Machine-learning estimates, not calculations

* iron monosilicide (100) on a MgO₂H₂(0001) substrate: surrogate r2SCAN+rVV10 work of separation (WoS) 0.46 J m-2
* iridium(111) on a hexagonal cobalt(101̄0) substrate: surrogate r2SCAN+rVV10 work of separation (WoS) 4.48 J m-2
* tantalum hemicarbide (101̄0) on a Ti₂AlN(101̄0) substrate: surrogate r2SCAN+rVV10 work of separation (WoS) 3.39 J m-2
* molybdenum disilicide (001) on an erbium(0001) substrate: surrogate r2SCAN+rVV10 work of separation (WoS) 3.93 J m-2
* potassium tantalate (110) on a ruthenium diantimonide (110) substrate: surrogate r2SCAN+rVV10 work of separation (WoS) 0.63 J m-2
* ditungsten carbide (101) on an osmium(0001) substrate: surrogate r2SCAN+rVV10 work of separation (WoS) 5.05 J m-2
* tin(100) on a CuAu₃(110) substrate: surrogate r2SCAN+rVV10 work of separation (WoS) 1.89 J m-2
* monoclinic molybdenum dioxide (100) on a rubidium calcium fluoride (110) substrate: surrogate r2SCAN+rVV10 (remark: this method failed a lab check: work of separation) work of separation (WoS) 1.56 J m-2
* ditungsten carbide (101) on an erbium(0001) substrate: surrogate r2SCAN+rVV10 work of separation (WoS) 4.28 J m-2
* zinc thioaluminate (111) on a RbNdS₂(0001) substrate: surrogate r2SCAN+rVV10 work of separation (WoS) 0.77 J m-2
* I4/mmm NbGa3(112) on P42/mnm MgF2(100): surrogate r2SCAN+rVV10 (remark: this method failed a lab check: work of separation) work of separation (WoS) 0.38 J m-2
* titanium trialuminide (112) on a NdRhO₃(100) substrate: surrogate r2SCAN+rVV10 (remark: this method failed a lab check: work of separation) work of separation (WoS) 3.86 J m-2